Estimated by a model fitted to DFT

crystal, method, remark, work of separation [J/m²]
B2 TbMg(100)/monoclinic AlNbO4(20-1) interface, ML-predicted r2SCAN+rVV10, this method failed a lab check: work of separation, 2.46
tetragonal Sr2Nb5O9(001)/cubic ScAl3(100) interface, ML-predicted r2SCAN+rVV10, -, 1.86
B2 TiRe(100)/trigonal CaMg2As2(0001) interface, ML-predicted r2SCAN+rVV10, this method failed a lab check: work of separation, 1.98
hexagonal Zr(10-10)/orthorhombic Si2N2O(110) interface, ML-predicted r2SCAN+rVV10, this method failed a lab check: work of separation, 3.14
tetragonal FePd(001)/hexagonal PdTe(10-10) interface, ML-predicted r2SCAN+rVV10, -, 2.62
cubic ZrMo2(100)/tetragonal Zr5Te4(110) interface, ML-predicted r2SCAN+rVV10, -, 2.15
hexagonal Nb3S4(11-20)/cubic LaTe(100) interface, ML-predicted r2SCAN+rVV10, -, 1.18
Pnma Ni3B(001) on Pmmn Cu3Al(100), ML-predicted r2SCAN+rVV10, -, 3.91